# Neural-network predictions (not simulated directly)

ML-r²SCAN predicts that Fe₁₅AcBi₁₆O₄₈ (space group No. 146) has an elastic shear modulus of 45.8 GPa.
ML-r²SCAN+rVV10 predicts that the (101) surface of Cu2Zn3S4 (space group P21) (from the bulk band edges) has an E_vac − E_VBM of 5.34 eV.
ML-r²SCAN predicts that Y2PdCu3 (space group Pmm2) has an E_f of -0.40 eV per atom.
ML-r²SCAN+U and HSE06 predicts that MgGa₂O₄ (space group No. 227) has an optical dielectric constant of 3.34.